Q: What does ML-r2SCAN+rVV10 give for amorphous SiLaON (32 at.% Si, 2.8 at.% La, 59.4 at.% O and 5.9 at.% N) (remark: a learned potential made the glass)?
A: The formation energy E_f is -2.8 eV per atom.

Q: What does ML-DFT (r2SCAN) give for glassy Zr79Ni12P9 (remark: a learned potential made the glass)?
A: The formation energy E_f is -0.3 eV per atom.

Q: What does ML-r2SCAN+rVV10 with HSE06 band edges give for an Al-on-Mg substitution in RuMg3O5 (Cc, No. 9) (remark: further charges may be stable)?
A: The transition level ε(+/0) measured from the VBM is 1.7 eV.

Task: estimate the ML-r2SCAN+rVV10 result for Zr0.46Si0.31Hf0.23O0.86N0.76 glass (remark: a learned potential made the glass).
Answer: E 147 GPa

Task: estimate the ML-DFT (r2SCAN) result for SrF3 (R-3m, No. 166).
Answer: electron effective mass m* 8 m0

Task: estimate the ML-r2SCAN+rVV10 result for TeO2-ZnO-Al2O3-HfO2 glass (19.5 mol% ZnO, 8.1 mol% Al2O3 and 4.3 mol% HfO2, balance TeO2) (remark: a learned potential made the glass).
Answer: E 54 GPa

Q: What does ML-DFT (r2SCAN) give for IrCo3Fe4 (Im-3m, No. 229)?
A: The ωp is 5.7 eV.

Task: estimate the ML-DFT (r2SCAN) result for the (100) YGe3 surface (I4_1/amd, No. 141).
Answer: E_vac − EF 4.1 eV

Q: What does ML-r2SCAN with HSE06 band edges give for a Ca-site vacancy in BeCaS2 (Pna2_1, No. 33) (defect formation energy minimized over growth conditions) (remark: further charges may be stable)?
A: The formation energy with the Fermi level at midgap is 0.1 eV.

Q: What does ML-r2SCAN+rVV10 with HSE06 band edges give for trigonal Pr2O2Se(0001)/hexagonal MoS2(0001) (remark: 4f levels left out)?
A: The valence band offset ΔEv (positive if lower in the substrate) is 0.7 eV.

Task: estimate the ML-DFT (r2SCAN) result for a crystalline Ru3Ti/amorphous ZrO2 stack (remark: a learned potential made the glass).
Answer: unrelaxed W_sep 3.2 J m⁻²

Task: estimate the ML-RPBE result for the (0001) NiTaB3 surface (P3m1, No. 156).
Answer: RPBE adsorption energy of H -0.1 eV

Task: estimate the ML-r2SCAN+rVV10 with HSE06 band edges result for tetragonal TiAl3(101) on top of monoclinic YTaO4(010), coincidence cell 2 (remark: this method failed a lab check).
Answer: electron barrier height 0.8 eV

Task: estimate the ML model of a dielectric-dependent hybrid + spin-orbit coupling result for the PbGeO3/NaSbO3 interface grown on La0.5Bi0.5Al0.75Sc0.25O3(001) (remark: this method failed a lab check).
Answer: conduction band offset ΔEc (positive if lower in the first layer) 1.1 eV

Task: estimate the ML-DFT (r2SCAN) result for the AlGaAs2(001)–ReSi interface.
Answer: areal energy density of the interface 1.7 J m⁻²

Q: What does ML-r2SCAN+rVV10 with HSE06 band edges give for monolayer WSSe (Se side down) on Co(0001) (remark: this method failed a lab check)?
A: The electron barrier height is 0.9 eV.

Q: What does ML-r2SCAN+rVV10 with HSE06 band edges give for monolayer GaSe/HfSiS (remark: this method failed a lab check)?
A: The electron barrier height is 1.4 eV.

Task: estimate the ML-r2SCAN+rVV10 result for Ge39Te32Se29 glass (remark: a learned potential made the glass).
Answer: formation energy E_f 0.0 eV per atom

Q: What does ML-DFT (r2SCAN) give for a LuSc/amorphous HfSiO4 stack, with 4.5 interfacial O atoms per nm² (remark: a learned potential made the glass)?
A: The unrelaxed W_sep is 3.2 J m⁻².

Task: estimate the ML-hybrid DFT (HSE06) result for Au3F4 (I4/mmm, No. 139).
Answer: estimated bandgap energy 0.0 eV

Q: What does ML-r2SCAN+rVV10 with HSE06 band edges give for the Pb(001)/MgWO4(−111) (wolframite type) interface?
A: The electron barrier height is 0.4 eV.

Task: estimate the ML-hybrid DFT (HSE06) result for the (101) Sc2Zn3O6 surface (I4/mmm, No. 139) (from the bulk band edges).
Answer: valence band maximum below the vacuum level 6.2 eV

Q: What does ML-DFT (r2SCAN) give for the AlGaN2(0001)–Re interface?
A: The areal energy density of the interface is 2.2 J m⁻².

Task: estimate the ML-r2SCAN+D4 result for the (01-2) VS2Cl2 surface (P-1, No. 2).
Answer: surface energy γ 0.2 J m⁻²